| compound | theory | remark | formation energy [eV/atom] |
|---|---|---|---|
| silicon magnesium oxynitride glass (Si0.72Mg0.28O0.396N0.882) | ML-r2SCAN+rVV10 | a learned potential made the glass | -1.66 |
| La0.77Sr0.23Ox glass | ML-r2SCAN+rVV10 | a learned potential made the glass | -3.49 |
| amorphous Co87Ti13 oxide | ML-r2SCAN+rVV10 | a learned potential made the glass | -1.85 |
| Te0.66Se0.15Sb0.13Si0.06 glass | ML-r2SCAN+rVV10 | a learned potential made the glass | 0.01 |
| Zn0.45Hf0.29In0.26O1.42 glass | ML-r2SCAN+rVV10 | a learned potential made the glass | -2.36 |
| La0.62Ta0.32Al0.06O1.82 glass | ML-r2SCAN+rVV10 | a learned potential made the glass | -3.54 |
| amorphous Fe60Ti22La11Nb7 oxide | ML-r2SCAN+rVV10 | a learned potential made the glass | -2.69 |
| amorphous Hf52As48 oxide | ML-r2SCAN+rVV10 | a learned potential made the glass | -2.72 |
| non-crystalline Ba0.62C0.38 (2.525 g/cc) | ML-r2SCAN+rVV10 | a learned potential made the glass | -0.10 |
| Y0.58Sr0.42O1.29 glass | ML-r2SCAN+rVV10 | a learned potential made the glass | -3.46 |
| Te0.41Ge0.26Se0.26As0.07 glass | ML-r2SCAN+rVV10 | a learned potential made the glass | -0.03 |
| Ca0.85Hf0.15Ox glass | ML-r2SCAN+rVV10 | a learned potential made the glass | -3.17 |
| amorphous Fe55B37Pb8 | ML-r2SCAN meta-GGA | a learned potential made the glass | 0.09 |
| Hf0.77Mg0.23Ox glass | ML-r2SCAN+rVV10 | a learned potential made the glass | -3.61 |
| amorphous As56Ge16Se28 | ML-r2SCAN+rVV10 | a learned potential made the glass | 0.01 |
| non-crystalline Fe0.68B0.18P0.14 | ML-r2SCAN meta-GGA | a learned potential made the glass | -0.08 |
| Sn0.58Si0.42Ox glass | ML-r2SCAN+rVV10 | a learned potential made the glass | -2.19 |
| amorphous Si53Al47 oxynitride with 65% N | ML-r2SCAN+rVV10 | a learned potential made the glass | -1.81 |
| Se0.54As0.43Ge0.03 glass | ML-r2SCAN+rVV10 | a learned potential made the glass | -0.03 |
| amorphous B67Y21Ta12 oxide | ML-r2SCAN+rVV10 | a learned potential made the glass | -2.90 |
| amorphous Hf86Sr14 oxide | ML-r2SCAN+rVV10 | a learned potential made the glass | -3.70 |
| non-crystalline Fe0.61B0.22Ti0.17 | ML-r2SCAN meta-GGA | a learned potential made the glass | -0.07 |
| amorphous Bi90B10 oxynitride with 50% N | ML-r2SCAN+rVV10 | a learned potential made the glass | -0.74 |
| Te0.45Si0.22Ge0.18In0.15 glass | ML-r2SCAN+rVV10 | a learned potential made the glass | -0.02 |
| Zr0.52Y0.31Hf0.17O1.85 glass | ML-r2SCAN+rVV10 | a learned potential made the glass | -3.75 |
| TeSiZrOx glass (Te:Si:Zr = 82:14:4) | ML-r2SCAN+rVV10 | a learned potential made the glass | -1.43 |
| silicon magnesium zirconium barium oxynitride glass (Si0.54Mg0.29Zr0.11Ba0.06O1.004N0.43) | ML-r2SCAN+rVV10 | a learned potential made the glass | -2.48 |
| amorphous Ta74Ba26 oxide | ML-r2SCAN+rVV10 | a learned potential made the glass | -3.17 |
| Hf0.48Sc0.41Ti0.11O1.8 glass | ML-r2SCAN+rVV10 | a learned potential made the glass | -3.72 |
| Ta0.61Hf0.39O2.3 glass | ML-r2SCAN+rVV10 | a learned potential made the glass | -3.27 |
| amorphous Ta84Si11Hf5 oxide | ML-r2SCAN+rVV10 | a learned potential made the glass | -3.05 |
| Si0.55Ca0.45O1.55 glass | ML-r2SCAN+rVV10 | a learned potential made the glass | -3.20 |